Mn1 O6 Ti3 [#141], V_Mn⁰, Mn-rich
functional: ML-r²SCAN
change in net magnetic moment: 2.81 μB

Sr2Zn2F9 [Pnma], neutral F vacancy, F-rich
functional: ML-r²SCAN
change in net magnetic moment: -0.33 μB

C₁₆H₁₂Pt₂N₈ [#2], V_H⁰, H-rich
functional: ML-r2SCAN+rVV10
change in net magnetic moment: 1.03 μB

monoclinic SrBiO₃, V_O⁰, O-rich
functional: ML-r²SCAN
change in net magnetic moment: -0.01 μB

Cu4 O4 S1 Te1 [#198], V_Te⁰, Te-rich
functional: ML-r²SCAN
change in net magnetic moment: 0.01 μB

Tb3Rh5B2 [P4/mbm], neutral Rh vacancy, Rh-rich
functional: ML-r²SCAN
remark: 4f moments left out
change in net magnetic moment: 0.00 μB

Ag3 Al1 Ca3 [#12], V_Ag⁰, Ag-rich
functional: ML-r²SCAN
change in net magnetic moment: 0.00 μB

As3 Ba3 Cr1 [#176], V_Ba⁰, Ba-rich
functional: ML-r²SCAN
change in net magnetic moment: -0.28 μB

Ti(PO3)2 [P21/c], neutral P vacancy, P-rich
functional: ML-r²SCAN
change in net magnetic moment: 0.00 μB

Ga2 Ni2 Pd1 Sc2 Zn1 [#115], V_Zn⁰, Zn-rich
functional: ML-r²SCAN
change in net magnetic moment: -0.01 μB

Al2 C1 Ga1 [#194], V_Al⁰, Al-rich
functional: ML-r²SCAN
change in net magnetic moment: -0.01 μB

Cr2Pd7 [Fmmm], neutral Cr vacancy, Cr-rich
functional: ML-r²SCAN
change in net magnetic moment: 3.80 μB

Ir1 Zr5 [#12], V_Ir⁰, Ir-rich
functional: ML-r²SCAN
change in net magnetic moment: 0.00 μB

C5 Sr3 W2 [#166], V_Sr⁰, Sr-rich
functional: ML-r²SCAN
change in net magnetic moment: 0.00 μB

Bi1 O6 Sr2 V1 [#63], v_O⁰, O-rich
functional: ML-r²SCAN
change in net magnetic moment: 0.00 μB

Mn1 O6 U2 [#162], V_U⁰, U-rich
functional: ML-r²SCAN
change in net magnetic moment: -0.92 μB

C3 Ir1 W4 [#187], V_Ir⁰, Ir-rich
functional: ML-r²SCAN
change in net magnetic moment: 0.00 μB

Ag3 Mg1 [#194], V_Ag⁰, Ag-rich
functional: ML-r²SCAN
change in net magnetic moment: 0.00 μB

In3 Ni2 [#164], V_Ni⁰, Ni-rich
functional: ML-r²SCAN
change in net magnetic moment: 0.00 μB

Ba3 Ge1 Ir2 O9 [#194], V_O⁰, O-rich
functional: ML-r²SCAN
change in net magnetic moment: 0.02 μB

Mo2Te [P4/nmm], neutral Mo vacancy, Mo-rich
functional: ML-r²SCAN
change in net magnetic moment: -0.01 μB

Al3 In1 N5 Y1 [#85], V_Al⁰, Al-rich
functional: ML-r²SCAN
change in net magnetic moment: 1.16 μB

O17 Sr5 Ta5 [#58], V_Sr⁰, Sr-rich
functional: ML-r²SCAN
change in net magnetic moment: -0.01 μB

Bi2Mo3O12 [P-421m], neutral Mo vacancy, Mo-rich
functional: ML-r²SCAN
change in net magnetic moment: 0.13 μB

Fe1 Gd3 In2 O9 [#62], V_O⁰, O-rich
functional: ML-r²SCAN
change in net magnetic moment: 0.01 μB

Mg1 Mn6 P4 [#187], V_Mg⁰, Mg-rich
functional: ML-r²SCAN
change in net magnetic moment: 0.08 μB

Pt2Al [P-62m], neutral Al vacancy, Al-rich
functional: ML-r²SCAN
change in net magnetic moment: 0.01 μB

Ba1 Pt2 Rh2 [#139], V_Rh⁰, Rh-rich
functional: ML-r²SCAN
change in net magnetic moment: 0.02 μB

NiCuAs [P-62m], neutral Ni vacancy, Ni-rich
functional: ML-r²SCAN
change in net magnetic moment: 0.00 μB

TiRuAl [P63/mmc], neutral Ti vacancy, Ti-rich
functional: ML-r²SCAN
change in net magnetic moment: 0.00 μB

Lu1 Mn4 Zn8 [#139], V_Zn⁰, Zn-rich
functional: ML-r²SCAN
change in net magnetic moment: 0.18 μB

Cl1 La4 N1 O8 [#65], V_O⁰, O-rich
functional: ML-r²SCAN
change in net magnetic moment: 0.00 μB